Surrogate-model predictions

ML-predicted DFT-HSE06 gives the (Fe_i–Ta_Hf) defect complex in orthorhombic HfO2 (hafnium dioxide) (space group Pca21) (remark: shallow levels aren't counted) a (3-/-) transition level above the valence band of 5.21 eV.

surrogate DFT-HSE06 gives the (V_C–Zn_C) defect complex in 3C-carborundum (space group F-43m) a binding energy Eb for neutral pair from neutral constituents (energy cost of separating the pair) of 3.98 eV.

ML-estimated DFT-HSE06 predicts that the (Na_i–Te_Si) defect complex in Si (elemental silicon) (remark: shallow levels aren't counted) has a (2+/3+) triple donor level above the valence band of 0.23 eV.

ML-predicted DFT-HSE06 predicts that the (C_Al–Be_Al) defect complex in alpha-aluminium oxide (remark: shallow levels aren't counted) has a (2+/3+) triple donor level above the valence band of 0.04 eV.

estimated DFT-HSE06 predicts that the (Fe_i–Sc_Zr) defect complex in monoclinic zirconium oxide has a binding energy Eb for neutral pair from neutral constituents (energy cost of separating the pair) of 3.58 eV.